Calculated results with some random noise added

Crystal & Space group & System & Method & Remark & Result \\
\hline
α-quartz SiO2 & - & nearest-neighbour configuration of an extra O atom between lattice sites and Hf at a site normally held by Si & approximate HSE06 & - & thermodynamic charge transition level (-1/-2) from the valence band 4.29 eV \\
A-type La2O3 & - & N_O-V_O pair & approximate HSE06 & a level of N_O–v_O may be missing & binding energy (positive if they attract) (N_O(-1) + v_O(+2) → N_O–v_O(+1)) 0.14 eV \\
bixbyite Y2O3 & - & substitutional Al on the Y sublattice next to a Zr atom occupying an Y site & approximate HSE06 & - & binding energy for Al_Y(-1) + Zr_Y(0) → Al_Y–Zr_Y(-1) 0.75 eV \\
HfZrO4 & Pc & interstitial Ar diffusion, ordered ferroelectric, charge 0 & approximate HSE06 & r2SCAN's barrier changed by -0.35 eV from the smaller supercell to the larger, so it may not be converged in the cell's size & migration enthalpy (along [0 0 1]) 1.25 eV \\
wurtzite GaN & - & nearest-neighbour configuration of Mg at a site normally held by Ga and the Sc-on-Ga substitution & approximate HSE06 & - & transition level above valence band (0/-1) 0.13 eV \\
In2O3 & Ia-3 & C_O bound to a nearest-neighbour O vacancy [0], bixbyite & approximate r2SCAN & r2SCAN's barrier changed by -0.36 eV from the smaller supercell to the larger, so it may not be converged in the cell's size & rate-limiting migration barrier (at least along [1 1 1]) 1.29 eV \\
B1 MgO & - & H at an interstitial site directly beside an interstitial H atom & approximate HSE06 & - & stabilization energy of the pair in H_i(-1) + H_i(-1) → H_i–H_i(-2) -0.18 eV \\
Si3N4 & - & diffusing S interstitials with charge -2, β-phase & approximate HSE06 & - & energy barrier for diffusion (excluding formation) (along [0 0 1]) 0.68 eV \\
HfO2 & Pca21 & migration of interstitial K, polar orthorhombic, charge +1 & approximate r2SCAN & - & migration enthalpy (along [1 0 0]) 2 eV \\
SiGe, ordered as zinc blende (the real alloy is random) & - & nearest-neighbour configuration of one H atom in an interstitial position and P occupying one Ge site & approximate HSE06 & - & binding energy for E_F pinned at the valence band's top 0.02 eV \\
monoclinic ZrO2 & - & complex of Mg on the Zr site and Nb on the Zr site & approximate HSE06 & - & binding energy (positive if they attract) (Mg_Zr(-2) + Nb_Zr(+1) → Mg_Zr–Nb_Zr(-1)) 0.2 eV \\
hexagonal GeO2 & - & P_Ge-V_Ge pair & approximate HSE06 & the host may rearrange around P_Ge–v_Ge(+1); the host may rearrange around P_Ge–v_Ge(0); P_Ge–v_Ge can rearrange into a lower defect & +1/0 level, VBM-referenced 3.61 eV \\
zinc-blende GaAs & F-43m & nearest-neighbor pair of substitutional Ga on the As sublattice and Ga replacing an As atom & approximate HSE06 & - & thermodynamic -1/-2 level above the valence band 0.98 eV \\
wurtzite AlN & - & O on N's site next to O on N's site & approximate HSE06 & - & +2/0 level, VBM-referenced 4.52 eV \\
germanium & - & diffusing Ar interstitials [0] & approximate HSE06 & - & long-range migration barrier (in all three dimensions) 1.56 eV \\
2H-WSe2 & - & 1NN complex of N at a site normally held by Se with one H atom in an interstitial position & approximate HSE06 & - & complex binding energy with E_F at the conduction band's bottom 1.99 eV \\